ML estimates for materials that may not exist (not calculations)

At the ML-r2SCAN+rVV10 level, In and Ga on each other's sites in BaSrIn2Ga2Se8 in Cm, No. 8 (charge: 0) shows an antisite pair formation energy (nearby sites) of 0.15 eV. At the ML-DFT (r2SCAN) level, Zn and In on each other's sites in Na2ZnInF7 in C2/c, No. 15 (charge: 0) shows an antisite pair formation energy (nearby sites) of 0.46 eV. At the ML-DFT (r2SCAN) level, Ge and Y on each other's sites in YGe4Bi12 in Im-3, No. 204 (charge: 0) shows an antisite pair formation energy (nearby sites) of 1.46 eV. At the ML-DFT (r2SCAN) level, Bi and Au on each other's sites in BaAuBi in P63/mmc, No. 194 (charge: 0) shows an antisite pair formation energy (nearby sites) of 1.46 eV. According to ML-DFT (r2SCAN), In and La on each other's sites in La4In3 in R-3, No. 148 (charge: 0) has an antisite pair formation energy (nearby sites) of 1.07 eV. At the ML-r2SCAN+rVV10 level, Ca and Se on each other's sites in Ca4SeS3 in Pm-3m, No. 221 (charge: 0) shows an antisite pair formation energy (nearby sites) of 9.63 eV. According to ML-DFT (r2SCAN), Al and Mg on each other's sites in Mg2Al2P2SO in Pmc21, No. 26 (charge: 0) has an antisite pair formation energy (nearby sites) of 1.16 eV. According to ML-DFT (r2SCAN), Ni and Si on each other's sites in Zr2NiSi2 in C2/m, No. 12 (charge: 0) has an antisite pair formation energy (nearby sites) of 1.86 eV.